Estimated by a model fitted to DFT

## CaMoO₄(112) with an Y(0001) overlayer
estimated r2SCAN+rVV10 results
remark: this method failed a lab check: a work of adhesion's change between two substrates
work of separation: 3 J/m²

## P6422 TaSi2(10-11) on R3m InSe(0001)
estimated r2SCAN+rVV10 results
remark: this method failed a lab check: work of separation
work of separation: 0.5 J/m²

## Pt(111) on Mo₃Ge(111)
estimated r2SCAN+rVV10 results
work of separation: 5 J/m²

## R-3m MgCN2(01-12) on P63mc AlN(11-20)
estimated r2SCAN+rVV10 results
work of separation: 0.7 J/m²

## KTaO₃(110) with a TiN(001) overlayer
estimated r2SCAN+rVV10 results
remark: this method failed a lab check: a work of adhesion's change between two substrates
work of separation: 1.1 J/m²

## β-MoTe₂(001) on AgI(110)
estimated r2SCAN+rVV10 results
remark: this method failed a lab check: work of separation
work of separation: 0.2 J/m²

## F-43m TaRuSb(110) on Ama2 Sr2SnS4(100)
estimated r2SCAN+rVV10 results
work of separation: 1.5 J/m²

## Rh₂P(111) on YOF(0001)
estimated r2SCAN+rVV10 results
remark: this method failed a lab check: work of separation
work of separation: 0.6 J/m²